Values estimated by a neural network for materials that may not exist (not calculations):

In3NpF7 [Cm] was studied in ML-r²SCAN, where its electron effective mass m* equals 23.8 m₀.
Within ML-r²SCAN, Li2PbTeO6 [Pnn2] is found to have an electron effective mass m* of 0.47 m₀.